crystal	symmetry	theory	elastic constant (C66) [GPa]
ZrNbSi	#62	ML-r2SCAN	132.4
Eu3YbO6	#36	ML-r2SCAN	49.1